Estimates for ideal, clean interfaces

hexagonal Pt2Si3(0001)/cubic Fe(111) interface / ML-r2SCAN+rVV10 / work of separation W_sep: 4.75 J m⁻²
cubic LiBr(110)/cubic Cu3VS4(110) interface / ML-r2SCAN+rVV10 / work of separation W_sep: 0.67 J m⁻²
wurtz-stannite Cu2HgSiSe4(010)/rhombohedral MgAl2Se4(0001) interface / ML-r2SCAN+rVV10 / work of separation W_sep: 0.25 J m⁻²
cubic Si(111)/cubic CsHgF3(100) interface / ML-r2SCAN+rVV10 / work of separation W_sep: 2.89 J m⁻²
CsCl-type HoHg(111)/hexagonal SrAg5(0001) interface / ML-r2SCAN+rVV10 / work of separation W_sep: 2.1 J m⁻²
chalcopyrite CuInTe2(103)/zircon-type CaCrO4(101) interface / ML-r2SCAN+rVV10 / work of separation W_sep: 0.69 J m⁻²
hexagonal Mg(0001)/cubic ScPtSb(110) interface / ML-r2SCAN+rVV10 (remark: this method failed a lab check: work of separation) / work of separation W_sep: 1.62 J m⁻²
Pb(001) in contact with Ti-terminated 312 MAX-structured Ti3SiC2(0001) / ML-r2SCAN+rVV10 (remark: this method has passed no lab check, and failed one on pairs that react) / work of separation W_sep: 2.49 J m⁻²